Surrogate-model predictions

| Crystal | Space group | Case | Functional | Remark | Result |
|---|---|---|---|---|---|
| wurtzite GaN | P63mc | nearest-neighbour configuration of substitutional Sn on the Ga site and a single Be interstitial | ML-HSE06 | shallow levels aren't counted | depth of the +3/+1 level below the CBM 0.56 eV |
| baddeleyite-type HfO2 | - | complex of La at a site normally held by Hf and Ba substituting for Hf at nearest-neighbour separation | ML-HSE06 | shallow levels aren't counted | transition level above valence band (+1/0) 0.48 eV |
| 4H-SiC | - | Al_C-Sn_C pair | ML-estimated HSE06 | shallow levels aren't counted | +1/0 level, VBM-referenced 1.36 eV |
| silicon | - | Mn_i-Na_i complex | estimated HSE06 | - | Fermi-level-dependent binding energy at mid-gap -0.05 eV |
| hafnon (HfSiO4) | - | phosphorus replacing a silicon atom beside an Al_Hf substitution | surrogate HSE06 | - | binding energy when E_F lies at the valence band's top -0.09 eV |
| α-Al2O3 | - | Mn at a site normally held by Al adjacent to a single P atom replacing O | estimated HSE06 | - | binding energy with the Fermi level at mid-gap 0.97 eV |
| wurtzite ZnO | P63mc | Ga substituting for O with F occupying one O site as its nearest neighbour | ML-HSE06 | shallow levels aren't counted | +4/+2 thermodynamic level (from VBM) 0.53 eV |
| A-La2O3 | - | oxygen vacancy beside sulfur at an oxygen site | estimated HSE06 | shallow levels aren't counted | 0/-2 level below the conduction band minimum 0.34 eV |
| β-Ga2O3 | - | interstitial Ga next to interstitial N | ML-estimated HSE06 | - | charge-neutral pair binding energy 2.73 eV |
| m-ZrO2 | - | tungsten on the zirconium site beside lanthanum substituting for zirconium | estimated HSE06 | shallow levels aren't counted | E(+1/0) − E_VBM 3.17 eV |
| C | Fd-3m | nearest-neighbor pair of interstitial K and a S atom occupying a C site | ML-predicted HSE06 | shallow levels aren't counted | +1/0 ionization level above the VBM 3.54 eV |
| 2H-WSe2 | - | C at a site normally held by W adjacent to O at a site normally held by Se | surrogate HSE06 | - | stabilization energy of the pair in C_W(-2) + O_Se(0) → C_W–O_Se(-2) 0.1 eV |
| bixbyite In2O3 | - | Ge on the In sublattice and the Ni interstitial side by side | surrogate HSE06 | shallow levels aren't counted | transition level above valence band (+2/+1) 1.96 eV |
| HfZrO4 | Pc | extra Li atom between lattice sites directly beside Fe substituting for Zr, an ordered alloy | ML-predicted HSE06 | - | binding energy (positive if they attract) (Fe_Zr(-3) + Li_i(+1) → Fe_Zr–Li_i(-2)) 1.16 eV |
| InGaAs2 | P-4m2 | interstitial rhenium diffusion, ordered zinc-blende, charge +2 | surrogate r2SCAN | - | migration barrier 0.85 eV |
| zinc-blende GaAs | - | Be substituting for Ga immediately neighbouring the Mo_Ga substitutional defect | estimated HSE06 | - | defect-pair binding energy for Be_Ga(-1) + Mo_Ga(+2) → Be_Ga–Mo_Ga(+1) 0.49 eV |
| quartz (SiO2) | P3221 | Y occupying one Si site immediately neighbouring one S atom in place of a host O atom | ML-HSE06 | - | binding energy of the neutral pair 2.06 eV |
| zinc-blende GaP | - | interstitial Pd atom, q = +2 | estimated r2SCAN | - | diffusion barrier 0.8 eV |
| zinc-blende AlAs | - | Ga in interstitial configuration, q = 0 | surrogate r2SCAN | - | kinetic barrier to long-range diffusion 1.29 eV |
| rutile GeO2 | - | N_O-Cu_i complex | estimated HSE06 | - | binding energy evaluated at the valence band's top -1.32 eV |